Estimates for ideal, clean interfaces

{"formula": "Na(110) on Nb2C(01−12) (anti-CdI2 structure)", "xc": "estimated r²SCAN+rVV10", "remark": "this method has passed no lab check, and failed one on pairs that react", "interface separation energy [J/m^2]": 1.1}
{"formula": "Tc(10-11) on SnNb2O6(100)", "xc": "estimated r²SCAN+rVV10", "remark": "this method failed a lab check: work of separation", "work of separation per unit area [J/m^2]": 1.7}
{"formula": "ScRh3(111) on ZrNi3(0001)", "xc": "estimated r²SCAN+rVV10", "work of separation per unit area [J/m^2]": 4.8}
{"formula": "LaCuO3(01-12) on AlInP2(100) [zincblende (110)]", "xc": "estimated r²SCAN+rVV10", "remark": "this method failed a lab check: work of separation", "work of separation per unit area [J/m^2]": 3.7}
{"formula": "Cr5B3(001) on Cr3C2(001)", "xc": "estimated r²SCAN+rVV10", "work of separation per unit area [J/m^2]": 6.4}
{"formula": "NbIr(110) on CsBr(110)", "xc": "estimated r²SCAN+rVV10", "remark": "this method failed a lab check: work of separation", "work of separation per unit area [J/m^2]": 0.6}
{"formula": "Ca4As2O(001) on CrN(100)", "xc": "estimated r²SCAN+rVV10", "work of separation per unit area [J/m^2]": 1.1}
{"formula": "Rh(001) on B-ended ZrB2(0001) (aluminium diboride structure)", "xc": "estimated r²SCAN+rVV10", "remark": "this method has passed no lab check, and failed one on pairs that react", "interface separation energy [J/m^2]": 5.8}